ZnO–InAlN (In fraction 0.0625) heterointerface, strained to ZnO (0001) by ML-HSE06 with spin–orbit coupling (remark: this method failed a lab check) -> VBO (ZnO − In0.0625Al0.9375N) 0.49 eV
rhombohedral Zn5Se4O (R3m), O_{Zn} defect by ML-DD-RSH-CAM (remark: further charges may be stable) -> ε(0/-) − Ev 1.73 eV